These calculated values have been blurred a little, so none is exact.

With exchange and correlation described by approximate HSE06 + SOC, the conduction band discontinuity ΔE<sub>c</sub> (positive if higher in Al<sub>0.625</sub>Ga<sub>0.375</sub>P<sub>0.0625</sub>Sb<sub>0.9375</sub>) for the Hg<sub>0.0625</sub>Mg<sub>0.9375</sub>Se<sub>0.625</sub>Te<sub>0.375</sub>–Al<sub>0.625</sub>Ga<sub>0.375</sub>P<sub>0.0625</sub>Sb<sub>0.9375</sub> heterointerface grown on GaSb(110) (remark: this method failed a lab check: barrier for electrons) is about 0.45 eV.
Within the approximate r2SCAN approximation, the segregation energy from bulk Si for B_Ge or B_Si at the Ge/Si(111) interface (1.95×10¹⁴ per cm²) takes the value -0.42 eV.
Within the approximate HSE06 approximation, the transition level (3-/-) above E<sub>v</sub> for H at an interstitial site neighboring a Si-on-Hf antisite in HfSiO<sub>4</sub> (I4<sub>1</sub>/amd, #141) (remark: some electrons of Si_Hf–H_i(-3) may be the host's own) takes the value about 7.14 eV.
Going by approximate r2SCAN, the vacancy formation energy (E<sub>vf</sub>) for vanadium migration by the vacancy mechanism in Rh (Fm-3m, fcc, on Rh's site, paired with a vacancy of Rh) should be 2.55 eV.
Estimated metastable acceptor level (-/0) above E<sub>v</sub> for H at an interstitial site neighboring a vacant O site in hexagonal La<sub>2</sub>O<sub>3</sub> (remark: the atom fills the vacancy) (approximate HSE06): 4.72 eV.
Estimated segregation energy per defect for a 2-fold supercell of the Σ11(113) copper grain boundary with one atom removed from the small-volume site (approximate LDA (VASP, on a learned potential's structure, mesh ang: 48)): about 0.28 eV.
When the Ir Σ11(113) grain boundary with H at interstitial site 1 is treated with approximate r2SCAN, the segregation energy per defect is -0.10 eV.
Applied to Hf-site Lu neighboring Hf-site Ba in monoclinic HfO<sub>2</sub> (P2<sub>1</sub>/c, #14), approximate r2SCAN gives the lowest energy found at a separation of 4.54 Å relative to the nearest-neighbor pair (charge state -3) as about -0.24 eV.
Going by approximate r2SCAN, the vacancy formation energy (E<sub>vf</sub>) for migration of the In<sub>Cu</sub>–Va<sub>Cu</sub> pair in fcc Cu (Fm-3m, #225) should be about 1.7 eV.
Q: What is the approximate PBE0 transition level (2-/0) above E<sub>v</sub> for Si-site P neighboring Si-site P in HfSiO<sub>4</sub> (I4<sub>1</sub>/amd, #141)? A: 6.24 eV.
We consider β-In0.5Ga1.5O3/β-AlIn0.5Ga0.5O3 on β-In0.5Ga1.5O3(001), for which the approximate dielectric-dependent hybrid + SOC conduction band discontinuity ΔE<sub>c</sub> (positive if higher in β-AlIn<sub>0.5</sub>Ga<sub>0.5</sub>O<sub>3</sub>) is 0.40 eV.
We consider La on Hf's site next to Lu on Hf's site in monoclinic HfO2 (P21/c), for which the approximate r2SCAN metastable double acceptor level (2-/-) above E<sub>v</sub> is about 0.53 eV.
Evaluating the change in band offsets (germanium relative to silicon) for Pb_Ge or Pb_Si at the Ge/Si(110) interface (0.8×10¹⁴ per cm²) with approximate r2SCAN gives about -0.01 eV.
Based on approximate HSE06, the segregation energy from bulk Ge for Si<sub>0.5</sub>Ge<sub>0.5</sub> on Ge(001) with a substitutional Tl impurity (Ge or Si site) at the interface (1.55×10¹⁴ per cm²) (remark: the alloy is an ordered stand-in) is estimated at -0.11 eV.
The approximate HSE06 result for the segregation energy from bulk Si of the Si<sub>0.5</sub>Ge<sub>0.5</sub>/Si(111) heterojunction with Al on an interfacial Ge or Si site (1.95×10¹⁴ per cm²) (remark: the alloy is an ordered stand-in) is -0.29 eV.
For a N interstitial neighboring a N interstitial in alpha-GaN, the approximate HSE06 complex binding energy (energy released on pairing) for neutral defects is 1.7 eV.
With approximate HSE06, the ΔE<sub>seg</sub> (Si<sub>0.5</sub>Ge<sub>0.5</sub> bulk → interface) for the Si<sub>0.5</sub>Ge<sub>0.5</sub>/Si(110) heterojunction with Al on an interfacial Ge or Si site (1.19×10¹⁴ per cm²) (remark: the alloy is an ordered stand-in) is about 0.03 eV.
The table lists the approximate HSE06 + SOC dopant segregation energy referenced to the bulk for C_Si in the film at the a-Ti<sub>0.50</sub>(Si,Ge)0.50/Si<sub>0.5</sub>Ge<sub>0.5</sub> interface (sample 12, site 6, neighbors: 4 Ti, 1 Ge, 1 Si) as -0.6 eV.
